Predictions of a model fitted to DFT for possibly hypothetical materials (not simulated directly):

According to ML-r²SCAN, monoclinic Cu5Ga in No. 12 has an interband ε2 at 0.75 eV of 20.
At the ML-r²SCAN level, rhombohedral Mg3RhSc in No. 160 shows an interband ε2 at 0.75 eV of 52.
At the ML-r²SCAN level, rhombohedral Y2CoCu3 in No. 166 shows an interband ε2 at 0.75 eV of 53.
According to ML-r²SCAN, Mg2SbTe in P-6m2 has an interband ε2 at 0.75 eV of 0.8.
According to ML-r²SCAN, trigonal Sc6PdRu4Rh in No. 164 has an interband ε2 at 0.75 eV of 31.
According to ML-r²SCAN, Mn4Zn8GeRh6 in Pmmm has an interband ε2 at 0.75 eV of 35.
At the ML-r²SCAN level, tetragonal Ba2SrCaAg2Rh2 in No. 129 shows an interband ε2 at 0.75 eV of 32.
At the ML-r²SCAN level, NiRhPdPt in I-4m2 shows an interband ε2 at 0.75 eV of 86.